Values estimated by a neural network for possibly hypothetical materials

HgCs₂SiSe₄ (P6₃, hexagonal), migration of the Se interstitial, path: the easiest by ML-HSE06 on a learned potential's paths → activation barrier for hopping 0.43 eV
hafnium (P6₃/mmc, hexagonal), Al as a dilute alloying solute by ML-r²SCAN → solution energy relative to the elemental solute -0.63 eV